Machine-learning estimates, not calculations

Crystal; Theory; Remark; Result
P63/mmc Pt2Si3(10-10) on P4/nmm SmSF(001); ML-predicted r2SCAN+rVV10; this method failed a lab check: work of separation; ideal work of separation (W_sep) 0.99 J m⁻²
Ce(111) on LaGaO3(100) (orthorhombic perovskite structure); ML-predicted r2SCAN+rVV10; this method failed a lab check: a work of adhesion's change between two substrates; separation work 2.45 J m⁻²
P63/mmc Nb2AlC(0001) on P63/mmc Ti2AlC(0001); ML-predicted r2SCAN+rVV10; -; ideal work of separation (W_sep) 5.32 J m⁻²
P2_13 RhSi (110) grown on Cmcm AgCuS (010); ML-predicted r2SCAN+rVV10; this method failed a lab check: work of separation; ideal work of separation (W_sep) 1.63 J m⁻²
P-6m2 MoP (10-10) grown on F-43m ZnS (110); ML-predicted r2SCAN+rVV10; this method failed a lab check: work of separation; ideal work of separation (W_sep) 0.71 J m⁻²
F-43m ScNiBi (110) grown on F-43m GaP (110); ML-predicted r2SCAN+rVV10; -; ideal work of separation (W_sep) 1.42 J m⁻²
P2_13 CoSi (110) grown on Imm2 Cu2SnTe3 (121); ML-predicted r2SCAN+rVV10; -; ideal work of separation (W_sep) 1.32 J m⁻²
Pbcn Mo2C (010) grown on P-3m1 Mg3Sb2 (0001); ML-predicted r2SCAN+rVV10; this method failed a lab check: work of separation; ideal work of separation (W_sep) 2.39 J m⁻²
P6/mmm AlB2(10-11) on I41/amd LuPO4(110); ML-predicted r2SCAN+rVV10; this method failed a lab check: work of separation; ideal work of separation (W_sep) 0.69 J m⁻²
Fd-3m LaRh2(111) on R-3c LaAlO3(0001); ML-predicted r2SCAN+rVV10; this method failed a lab check: work of separation; ideal work of separation (W_sep) 1.77 J m⁻²
Pm-3m YZn (100) grown on Fm-3m LiCl (100); ML-predicted r2SCAN+rVV10; this method failed a lab check: work of separation; ideal work of separation (W_sep) 0.81 J m⁻²
Fm-3m Al(100) on R-3m RbYS2(10-11); ML-predicted r2SCAN+rVV10; this method failed a lab check: work of separation; ideal work of separation (W_sep) 0.31 J m⁻²
Pm-3m CsBr (110) grown on I-42d CdSiAs2 (101); ML-predicted r2SCAN+rVV10; -; ideal work of separation (W_sep) 0.37 J m⁻²
P63/mmc VP(10-10) on P-3m1 Ni2In3(10-10); ML-predicted r2SCAN+rVV10; -; ideal work of separation (W_sep) 2.3 J m⁻²
Pm-3m ScAl3(110) on P6/mmm SrPd5(10-10); ML-predicted r2SCAN+rVV10; -; ideal work of separation (W_sep) 4.35 J m⁻²
Sb(0001) on HfN(110) (rock salt structure); ML-predicted r2SCAN+rVV10; this method has passed no lab check, and failed one on pairs that react; separation work 1.55 J m⁻²
I-42d CdGeAs2 (100) grown on P3_121 Te (10-10); ML-predicted r2SCAN+rVV10; -; ideal work of separation (W_sep) 0.64 J m⁻²
P6_3/mcm Y5Si3 (10-10) grown on P6_3/mmc Cr2AlC (10-10); ML-predicted r2SCAN+rVV10; -; ideal work of separation (W_sep) 2.23 J m⁻²
Fd-3m ZrMo2 (110) grown on Ia-3 Pr2O3 (110); ML-predicted r2SCAN+rVV10; this method failed a lab check: work of separation; ideal work of separation (W_sep) 2.22 J m⁻²
Im-3m Ta(100) on Pm-3m TiRu(100); ML-predicted r2SCAN+rVV10; -; ideal work of separation (W_sep) 4.82 J m⁻²
P6_3/mmc Ti2GaN (0001) grown on Fd-3m TiW (110) [bcc (110)]; ML-predicted r2SCAN+rVV10; -; ideal work of separation (W_sep) 4.83 J m⁻²
P6_3/mmc AuSn (10-11) grown on P-6m2 MoP (10-10); ML-predicted r2SCAN+rVV10; -; ideal work of separation (W_sep) 1.8 J m⁻²
P42/mnm CrO2(110) on P4/mmm TiAl(001); ML-predicted r2SCAN+rVV10; -; ideal work of separation (W_sep) 5.37 J m⁻²
I-43d Bi4Si3O12 (100) grown on Pbcn AlTaO4 (010); ML-predicted r2SCAN+rVV10; -; ideal work of separation (W_sep) 1.32 J m⁻²
Fm-3m Rb2O (110) grown on Fm-3m BaTe (100); ML-predicted r2SCAN+rVV10; -; ideal work of separation (W_sep) 0.58 J m⁻²
Pmmn CuTe(001) on Fm-3m KF(100); ML-predicted r2SCAN+rVV10; this method failed a lab check: work of separation; ideal work of separation (W_sep) 0.19 J m⁻²
Fm-3m LiH (100) grown on P-43m Cu3TaS4 (100); ML-predicted r2SCAN+rVV10; -; ideal work of separation (W_sep) 0.75 J m⁻²
P6/mmm AlB2(10-11) on Fd-3m C(110); ML-predicted r2SCAN+rVV10; this method failed a lab check: work of separation; ideal work of separation (W_sep) 4.04 J m⁻²
TiN(001) on Ni2B(112) (CuAl2 structure); ML-predicted r2SCAN+rVV10; this method has passed no lab check, and failed one on pairs that react; separation work 2.44 J m⁻²
P6_222 NbSi2 (0001) grown on C2/m TiO (001); ML-predicted r2SCAN+rVV10; -; ideal work of separation (W_sep) 2.78 J m⁻²
Fm-3m ThN (100) grown on Im-3m Na (111); ML-predicted r2SCAN+rVV10; -; ideal work of separation (W_sep) 0.55 J m⁻²
R-3c Zr3O(0001) on Fd-3m ZnGa2O4(111); ML-predicted r2SCAN+rVV10; this method failed a lab check: work of separation; ideal work of separation (W_sep) 3.65 J m⁻²